Properties predicted by machine learning for possibly hypothetical materials (not calculations)

ML-HSE06 run on Ce1 Na2 O4 Sr1 (P2/m, #10), (11-1) surface plane, from the bulk band edges finished: VBM depth below vacuum = 5.1 eV
ML-r2SCAN run on Mn1 S8 Zr4 (R-3m, #166) finished: Drude plasma energy ħΩ_p = 2.6 eV
ML-r2SCAN run on Ba1 Dy2 In2 O7 (I4/mmm, #139) finished: hole eff. mass = 1.2 m_0
ML-HSE06 + spin-orbit coupling run on Ga0.8125In0.1875Sb/InSb0.5As0.5 heterojunction on AlP(110) (remark: this method failed a lab check) finished: E_v(In0.1875Ga0.8125Sb) - E_v(InAs0.5Sb0.5) = 0.2 eV
ML-r2SCAN run on Cu5 Rh1 Sc6 (Cmmm, #65) finished: bulk modulus B_0 = 103 GPa
ML-r²SCAN+U and HSE06 run on Ag1 K1 O12 Te2 V2 (P-3, #147) finished: static dielectric constant κ = 14
ML-r²SCAN+rVV10 with HSE06 band edges run on As2 Mg1 Sn1 (I-42d, #122), substitutional O on the As site (OAs) (remark: further charges may be stable) finished: (0/1-) level relative to the valence band maximum = 0.7 eV
ML-HSE06 run on a-(SiO2)0.639(La2O3)0.19(Al2O3)0.17 (remark: a learned potential made the glass) finished: estimated bandgap with tail states = 5.7 eV